Estimates, from a fitted model

Columns: ML-estimated total thermal conductivity [W/mK]; ML-estimated formation enthalpy [eV/at.]; ML-estimated Debye θ [K]; ML-estimated temperature of fusion [K]; ML-estimated volume per atom [Å³/atom]
CaCu(CO3)2 (R-3) | 4.12, -1.9, 490, 1300, 10.8
Pt2Se7Sr3 | 1.01, -1.2, 200, 1200, 25
CeOs4Si12 | 6.6, -0.46, 480, 1900, 14.8
ordered Sn0.75Ge0.25O | 3.22, -1.5, 320, 1100, 17.2
AsBiGa2 | 6.8, -0.20, 240, 890, 26
Hf3Cu3Bi4 (I-43d) | 1.98, -0.28, 220, 1400, 21
Ca3Al2P4 (C2/c) | 3.28, -1.2, 410, 1700, 22
KLuO8S2 | 2.36, -2.4, 330, 1200, 13.5
CsCuFeSbSe4 | 0.99, -0.57, 170, 920, 29
AgYSe2 | 1.00, -1.4, 210, 1400, 25
Cl21Fe3Hf3Ho | 0.93, -1.8, 190, 820, 26
cubic BiMgNb (F-43m) | 5.7, -0.18, 210, 1300, 23
BeFeGe4O10 | 4.18, -2.0, 530, 1500, 11.3
BiCoOP | 11.2, -0.8, 250, 1200, 16.7
Al0.29Ga0.71As | 13.1, -0.48, 350, 1500, 23
NiPtSb | 21.4, -0.35, 250, 1400, 15.9
BBa3Sb3 | 1.10, -0.8, 160, 1300, 37
NaDyTe2 | 1.67, -1.5, 190, 1600, 31
Si3FeP4 | 9.3, -0.36, 590, 1500, 16.2
I3LiTl2 | 0.279, -0.9, 110, 610, 36
Al0.85Ga0.15N | 23.6, -1.5, 860, 2500, 10.6
TlInSiSe4 | 0.53, -0.60, 170, 940, 28
scandium tellurate | 13.2, -2.8, 610, 2200, 11.6
MgNa6O4 | 4.30, -1.8, 500, 1300, 13.6
CuCr0.5Sn1.5S4 | 1.08, -0.57, 280, 1100, 19.9
Ti0.76Y0.24O1.926 | 2.20, -3.4, 590, 1900, 11.2
Ta2NiS6 | 8.4, -0.9, 260, 1500, 18.9
AsPd | 19.2, -0.40, 240, 990, 16.8
Cs2H3O6Re3S4Se3 | 1.26, -1.0, 160, 700, 22
La3O7Ta | 1.32, -3.7, 400, 2500, 14.9
tetragonal Pd2Zr (I4/mmm) | 21.1, -0.76, 240, 1800, 16.8
BaGa2Se6Si | 0.65, -1.1, 220, 1200, 26